Estimates, from a fitted model

# ML-estimated average volume per atom [Å³ per atom]
CuPdF6 is 11.9
TlGaF4 is 14.8
NaPrO2 is 15.3
RbCS4O2 is 22
monoclinic LaHMoO5 (#14) is 13.2
Ce5Br9O2 is 28
MnC3BrF9 is 15.3
orthorhombic Gd0.97Pr0.03Au (#63) is 24
CoPH6Yb2NO4 (P-1) is 9.8
RbNa6B2O6F is 13.1
BaTeH10C2 is 12.3
hexagonal Gd6Al43Mo4 (#193) is 17.7
trigonal Ga2Ge3.2Si0.8Pb3O14 (#150) is 13.4
Al0.3Ga0.7H3 is 12.9
Mg5Mo4S12Br2 is 20
GaIr0.9Ru0.1 is 13.9